# Predictions of a model fitted to DFT for possibly hypothetical materials (not calculations)

[ML-r2SCAN+rVV10] monolayer SnS2 on ZrSiSe: ideal work of separation (unrelaxed) = 0.23 J m-2